Predictions of a model fitted to DFT

orthorhombic C4H8O8V (No. 41) by ML-r²SCAN+U+rVV10 shifted to the HSE06 gap -> photon energy hν at the 10 per micron onset of direct absorption 6.12 eV